Output of a DFT surrogate for real and hypothetical materials (not first-principles results).

When Fe$_4$IrSi$_3$(10$\bar{1}$1) surface (R3) is calculated with ML-DFT (r2SCAN), the surface energy is 2.0 J/m^2.
When Fm$\bar{3}$m Mg$_2$Si(110) covered by P6$_3$mc CdS(10$\bar{1}$0) is calculated with ML-r2SCAN+rVV10 (remark: this method failed a lab check), the W$_{sep}$ is 0.9 J/m^2.
When amorphous Ir oxynitride with 34% N is calculated with ML-r2SCAN+rVV10 (remark: a learned potential made the glass), the density (d) is 9.8 g/cc.
When a Fm$\bar{3}$m TaC(100)/P4$_2$/mnm SnO$_2$(100) stack, fit 4 is calculated with ML-r2SCAN+rVV10 with HSE06 band edges (remark: this method failed a lab check), the Φ$_{Bn}$ is -0.4 eV.
We ran ML-r2SCAN with HSE06 band edges on Zr$_2$Si on 6H-SiC(0001) (remark: this method failed a lab check) and found that its Φ$_{Bn}$ is 1.0 eV.
We ran ML-DFT (r2SCAN) on ScPd2Ga on 3C-SiC(110) and found that its γ$_{int}$ is 1.8 J/m^2.
We ran ML-DFT (r2SCAN) on a neutral missing Rh atom (v$_{\mathrm{Rh}}$) in Zr$_3$PdRhAuAl$_2$Sb (P3m1) (Rh-rich regime) and found that its ΔE$_f$ is 3.6 eV.
We ran ML-r2SCAN+rVV10 on I$\bar{4}$2m Cu$_2$CdSiTe$_4$(001) covered by P2$_1$/c TaON(100) (remark: this method failed a lab check) and found that its W$_{sep}$ is 0.5 J/m^2.